Machine-learning estimates, not calculations

- SiC [F-43m], I_C–V_C pair with charge 0, 3C: surrogate HSE06 energy barrier for diffusion (excluding formation) 5.15 eV
- monoclinic HfO2, W interstitial [+6]: surrogate HSE06 migration barrier 2.46 eV